Estimated by a model fitted to DFT

Crystal, Method, Remark, Work of separation [J/m^2]
R-3m B6As(01-12) on Pm-3m KZnF3(110), ML-predicted r2SCAN+rVV10, -, 1.6
film of cubic YH₂(111) on trigonal HfS₂(0001), ML-predicted r2SCAN+rVV10, this method failed a lab check: work of separation, 1.5